Estimates, from a fitted model

Columns: ML-estimated band gap [eV]; ML-estimated formation energy [eV/at.]; ML-estimated atomic volume [Å³]; ML-estimated Debye temperature [K]; ML-estimated Young's modulus [gigapascals]
Bi2Mo(PbO2)6 = 2.81, -1.4, 17.92, 190, 46.1
GaAs₃S₂ = 1.62, -0.37, 23.9, 230, 43.9
KV₄Li₂.₂Ag₈.₈O₁₆ = 2.28, -1.5, 13.78, 250, 46.0
Mn₂TeS (P6₃mc, #186) = 2.45, -0.74, 24.5, 200, 42.9
Hf(PO₄)H = 6.28, -2.7, 12.38, 360, 87
SrSiNiSe4 = 1.46, -1.0, 24.2, 220, 52
RbYO₂ = 5.58, -3.0, 16.95, 400, 135
W0.6Re0.4Se2Cl12 = 2.10, -0.62, 27.0, 140, 15.3